# Predictions of a model fitted to DFT for possibly hypothetical materials

1. amorphous Zr41B39Si20 oxynitride with 28% N: ML-r2SCAN (remark: a learned potential made the glass) static dielectric constant 12.5
2. amorphous Si85Ba15 oxynitride with 15% N: ML-r2SCAN (remark: a learned potential made the glass) static dielectric constant 6.47
3. amorphous In63Sn18Si13Hf6 oxide: ML-r2SCAN (remark: a learned potential made the glass) static dielectric constant 14.6
4. amorphous Zr48Hf44Ba8 oxide: ML-r2SCAN (remark: a learned potential made the glass) static dielectric constant 20.3
5. amorphous Hf72Lu21Co7 oxynitride with 7% N: ML-r2SCAN (remark: a learned potential made the glass) static dielectric constant 18.9
6. melt-quenched amorphous Ga₀.₅₃Mg₀.₁₈P₀.₁₆Hf₀.₁₃O₁.₆₃₅: ML-r2SCAN (remark: a learned potential made the glass) static dielectric constant 10.3
7. melt-quenched amorphous SiTiZrOxNy (Si:Ti:Zr = 39:35:26, O:N = 54:46): ML-r2SCAN (remark: a learned potential made the glass) static dielectric constant 19.3
8. amorphous Ti62B17Si10Zr11 oxynitride with 7% N: ML-r2SCAN (remark: a learned potential made the glass) static dielectric constant 19.8